Surrogate-model predictions

1. rhombohedral Sb2Te3(0001) on trigonal CaMg2Bi2(0001): ML-r2SCAN+rVV10 work of separation W_sep 0.41 J/m²
2. Fm-3m CrN(100) on Fd-3m Ge(110): ML-r2SCAN+rVV10 work of separation W_sep 0.98 J/m²
3. cubic Ir(111) on 1:2 ordered perovskite Ba3MgNb2O9(11-20): ML-r2SCAN+rVV10 (remark: this method failed a lab check: work of separation) work of separation W_sep 1.55 J/m²
4. hexagonal TaSi2(10-10) on orthorhombic Pd3B(001): ML-r2SCAN+rVV10 work of separation W_sep 3.38 J/m²
5. Cu(111) on a ZrO2(210) (polar orthorhombic hafnia type) substrate: ML-r2SCAN+rVV10 (remark: this method failed a lab check: a work of adhesion's change between two substrates) work of separation W_sep 1.12 J/m²
6. I4/m Nb5Se4(110) on Fm-3m LaP(100): ML-r2SCAN+rVV10 (remark: this method failed a lab check: work of separation) work of separation W_sep 0.88 J/m²
7. cubic SrHg(100) on tetragonal LaCuOSe(102): ML-r2SCAN+rVV10 (remark: this method failed a lab check: work of separation) work of separation W_sep 1.11 J/m²
8. D8m W5Si3(110) on L12 ThRh3(110): ML-r2SCAN+rVV10 work of separation W_sep 4.98 J/m²
9. hexagonal Hf5Al3N(10-10) on tetragonal InGaP2(112) [zincblende (110)]: ML-r2SCAN+rVV10 (remark: this method failed a lab check: work of separation) work of separation W_sep 2.28 J/m²
10. WC-type ZrTe(10-11) on trigonal TiTe2(0001): ML-r2SCAN+rVV10 work of separation W_sep 1.33 J/m²
11. Pm-3m TiIr3(111) on P42/mnm MoO2(101): ML-r2SCAN+rVV10 work of separation W_sep 3.45 J/m²
12. tetragonal Zr9S2(001) on monoclinic ScNbO4(010): ML-r2SCAN+rVV10 (remark: this method failed a lab check: work of separation) work of separation W_sep 2.32 J/m²
13. hexagonal TiSe(10-10) on cubic ScS(100): ML-r2SCAN+rVV10 work of separation W_sep 0.44 J/m²
14. P63/mmc V2AlC(10-10) on Fm-3m Mg2Ge(110): ML-r2SCAN+rVV10 (remark: this method failed a lab check: work of separation) work of separation W_sep 1.55 J/m²
15. cubic TaIr3(100) on tetragonal Ta2Si(101): ML-r2SCAN+rVV10 work of separation W_sep 5.42 J/m²
16. 413 MAX phase AlTi4N3(0001) on monoclinic BiO2(100): ML-r2SCAN+rVV10 (remark: this method failed a lab check: work of separation) work of separation W_sep 6.12 J/m²
17. orthorhombic Ru5Si3(110) on trigonal MgI2(0001): ML-r2SCAN+rVV10 (remark: this method failed a lab check: work of separation) work of separation W_sep 0.52 J/m²
18. Fm-3m SrCl2(111) on P3121 Te(10-10): ML-r2SCAN+rVV10 work of separation W_sep 0.2 J/m²
19. rhombohedral LaSb5O12(10-14) on cubic Rb2PbCl6(110): ML-r2SCAN+rVV10 work of separation W_sep 0.37 J/m²
20. hexagonal MoTe2(0001) on tetragonal InGaSb2(100) [zincblende (110)]: ML-r2SCAN+rVV10 work of separation W_sep 0.26 J/m²
21. FeB-type TiB(101) on hexagonal close-packed Os(0001): ML-r2SCAN+rVV10 work of separation W_sep 5.02 J/m²
22. orthorhombic Ni3B(010) on TiO2(112) (I4_1/amd): ML-r2SCAN+rVV10 (remark: this method failed a lab check: work of separation) work of separation W_sep 1.35 J/m²
23. γ-Ni(100) on triclinic CaGe2O5(100): ML-r2SCAN+rVV10 (remark: this method failed a lab check: work of separation) work of separation W_sep 1.72 J/m²
24. CuAu-type NbIr(100) on orthorhombic PtGe(001): ML-r2SCAN+rVV10 work of separation W_sep 3.67 J/m²
25. rhombohedral Bi3Se4(0001) on cubic MgAu(100): ML-r2SCAN+rVV10 work of separation W_sep 2 J/m²
26. orthorhombic V2B3(010) on cubic ZnGa2O4(100): ML-r2SCAN+rVV10 (remark: this method failed a lab check: work of separation) work of separation W_sep 3.5 J/m²
27. F-43m GaSb(111)A on P-421m BaSe3(100): ML-r2SCAN+rVV10 work of separation W_sep 1.02 J/m²
28. Cu(111) on a Sn-terminated orthorhombic perovskite-type CaSnO3(010) substrate: ML-r2SCAN+rVV10 (remark: this method failed a lab check: a work of adhesion's change between two substrates) work of separation W_sep 1.6 J/m²
29. orthorhombic BiVO4(010) on trigonal BaZnO2(10-10): ML-r2SCAN+rVV10 work of separation W_sep 0.95 J/m²
30. monoclinic GaTe(20-1) on fluorite-type RaF2(111): ML-r2SCAN+rVV10 work of separation W_sep 0.46 J/m²
31. cubic Laves phase YRh2(110) on orthorhombic CuTe(001): ML-r2SCAN+rVV10 work of separation W_sep 1.64 J/m²
32. cubic LaPb3(110) on D8m W5Si3(110): ML-r2SCAN+rVV10 work of separation W_sep 2.37 J/m²